Values estimated by a neural network for known or invented materials:

With ML-r2SCAN, we obtain for RhGa on CdS(000-1) an interface energy per unit area of 0.97 J/m^2. With ML-r2SCAN, we obtain for the NbPd₃–Ga₂AsP(001) interface an interface energy per unit area of 0.56 J/m^2. With ML-r2SCAN, we obtain for the HfRu–AlP(110) interface an interface energy per unit area of 1.15 J/m^2. With ML-r2SCAN, we obtain for Ni on ZnO(000-1) an interface energy per unit area of 1.80 J/m^2. With ML-r2SCAN, we obtain for the HfSi–AlN(0001) interface an interface energy per unit area of 2.26 J/m^2. With ML-r2SCAN, we obtain for Hf5Si3 on InAlP2(001) an interface energy per unit area of 0.09 J/m^2. Calculations on the Ti₃Pd₅–Ga₂AsP(110) interface with ML-r2SCAN yield an interface energy per unit area of 0.34 J/m^2. Calculations on the HfC–GaAs(110) interface with ML-r2SCAN yield an interface energy per unit area of 0.73 J/m^2.